Estimates from a network trained on simulations (not first-principles results).

[ML-r²SCAN] Rh [Fm-3m], dilute Y solute: enthalpy of solution from the pure element = -1.1 eV
[ML-r2SCAN+rVV10] antimony [C2/m, No. 12], single palladium impurity atom: enthalpy of solution from the pure element = -0.1 eV
[ML-r²SCAN] body-centered tetragonal indium, single hafnium impurity atom: enthalpy of solution from the pure element = 0.1 eV
[ML-r²SCAN] hafnium [P6_3/mmc, No. 194], single copper impurity atom: enthalpy of solution from the pure element = 0.7 eV